Estimated by a model fitted to DFT

ML-estimated r2SCAN+rVV10 predicts that P63/mmc Os(0001) on R-3m NaRhO2(0001) (remark: this method failed a lab check: work of separation) has a separation work of 1.13 J/m^2.

ML-estimated r2SCAN+rVV10 gives orthorhombic AlGaN₂(110) [wurtzite (10-10)] on orthorhombic Sr₂Ge(100) a separation work of 1.52 J/m^2.

ML-estimated r2SCAN+rVV10 gives I4/m Hf5Te4(110) on Cmcm ScGe(010) a separation work of 1.26 J/m^2.

ML-estimated r2SCAN+rVV10 predicts that Fm-3m PbSe(100) on I4/mcm TlInTe2(110) has a separation work of 0.52 J/m^2.

ML-estimated r2SCAN+rVV10 gives cubic ZnS(110) on cubic BAs(110) a separation work of 0.76 J/m^2.

ML-estimated r2SCAN+rVV10 predicts that cubic SmRh(110) on hexagonal Nb₃S₄(101̄0) has a separation work of 2.24 J/m^2.

ML-estimated r2SCAN+rVV10 gives cubic NiSi₂(111) on orthorhombic Y₄C₅(110) a separation work of 2.26 J/m^2.

ML-estimated r2SCAN+rVV10 predicts that cubic FeRh(100) on tetragonal Mo₂B(001) has a separation work of 4.54 J/m^2.